Properties predicted by machine learning for possibly hypothetical materials (not calculations):

Cs9In3CuBi3As2Se11 (Cmc21) by ML-GW (G0W0 from HSE06) => estimated VBM–CBM gap 2.04 eV